Estimates for ideal, clean interfaces

Crystal & Method & Remark & Work of separation [J/m²] \\
\hline
tetragonal V$_5$Si$_3$(110)/monoclinic MgV$_2$O$_6$(10$\bar{1}$) junction & surrogate r²SCAN+rVV10 & this method failed a lab check: work of separation & 2.79 \\
trigonal Ge$_2$As$_2$Te$_5$(0001)/rhombohedral RbSmSe$_2$(0001) junction & surrogate r²SCAN+rVV10 & - & 0.34 \\
Fm-3m K2SnCl6(111) on P-421m BaSe3(100) & surrogate r²SCAN+rVV10 & - & 0.25 \\
orthorhombic Ni$_3$B(010)/half-Heusler VFeSb(110) junction & surrogate r²SCAN+rVV10 & this method failed a lab check: work of separation & 4 \\
P213 PdGa(100) on I41/amd Zr9S2(001) & surrogate r²SCAN+rVV10 & - & 3.23 \\
W(110) on Al-ended AlB2(0001) (aluminium diboride structure) & surrogate r²SCAN+rVV10 & this method has passed no lab check, and failed one on pairs that react & 4.87 \\
Pm-3m LaB6(111) on P63/mmc Al5C3N(0001) & surrogate r²SCAN+rVV10 & this method failed a lab check: work of separation & 0.95 \\
C40 NbGe$_2$(0001)/WC-type MoP(10$\bar{1}$1) junction & surrogate r²SCAN+rVV10 & - & 3.79 \\
Pt$_3$Sn(111)–TaN-terminated TaN(0001) (ε-TaN structure) interface & surrogate r²SCAN+rVV10 & this method has passed no lab check, and failed one on pairs that react & 2.31 \\
cubic ZnGa$_2$O$_4$(110)/orthorhombic LaScO$_3$(100) junction & surrogate r²SCAN+rVV10 & - & 2.75 \\
hexagonal ScB$_2$(0001)/trigonal Ge$_2$As$_2$Te$_5$(0001) junction & surrogate r²SCAN+rVV10 & this method failed a lab check: work of separation & 2.03 \\
tetragonal CuInS$_2$(110)/tetragonal AgAuF$_4$(110) junction & surrogate r²SCAN+rVV10 & - & 0.86 \\